amorphous Te50Si50 oxide | ML-r2SCAN+rVV10 (remark: a learned potential made the glass) | density (d) 4.12 g/cm³
amorphous Al84Sr13Mo3 oxynitride with 47% N | ML-r2SCAN+rVV10 (remark: a learned potential made the glass) | density (d) 3.44 g/cm³